Properties predicted by machine learning.

Calculations on monoclinic Ba2CaB2S6 (C2/m) with ML-r2SCAN yield a highest LO phonon frequency at Γ of 896 cm^-1.

Calculations on orthorhombic CrH3 (Pnnm) with ML-r2SCAN yield a highest LO phonon frequency at Γ of 1972 cm^-1.

Calculations on rhombohedral NiPt(LaO3)2 (R-3) with ML-r²SCAN+U yield a highest LO phonon frequency at Γ of 671 cm^-1.

Calculations on triclinic Ba2Dy2O5 (P-1) with ML-r2SCAN yield a highest LO phonon frequency at Γ of 604 cm^-1.

Calculations on orthorhombic Al4N2S3 (Pnnm) with ML-r2SCAN yield a highest LO phonon frequency at Γ of 875 cm^-1.

With ML-r2SCAN, we obtain for monoclinic K3GeF7 (Cm) a highest LO phonon frequency at Γ of 627 cm^-1.

With ML-r²SCAN+rVV10, we obtain for monoclinic CdSnSbP (Cc) a highest LO phonon frequency at Γ of 336 cm^-1.

Calculations on hexagonal KYS2 (P63/mmc) with ML-r²SCAN+rVV10 yield a highest LO phonon frequency at Γ of 327 cm^-1.

Calculations on Sr2DyRuO6 (P21/c) with ML-r²SCAN+rVV10 yield a highest LO phonon frequency at Γ of 744 cm^-1.

Calculations on monoclinic AcLaAl6O12 (C2/c) with ML-r2SCAN yield a highest LO phonon frequency at Γ of 966 cm^-1.

With ML-r2SCAN, we obtain for tetragonal BaNa2O4 (I41/a) a highest LO phonon frequency at Γ of 810 cm^-1.

With ML-r2SCAN, we obtain for orthorhombic Sr2CaBS4F (Fmmm) a highest LO phonon frequency at Γ of 903 cm^-1.

With ML-r²SCAN+rVV10, we obtain for orthorhombic Dy2SnS5 (Pbam) a highest LO phonon frequency at Γ of 346 cm^-1.

Calculations on monoclinic Be9InAs6P (P21/m) with ML-r2SCAN yield a highest LO phonon frequency at Γ of 596 cm^-1.

With ML-r2SCAN, we obtain for tetragonal RuGa3 (P42/mnm) a highest LO phonon frequency at Γ of 331 cm^-1.

With ML-r²SCAN+U, we obtain for CoInO3 (R-3) a highest LO phonon frequency at Γ of 671 cm^-1.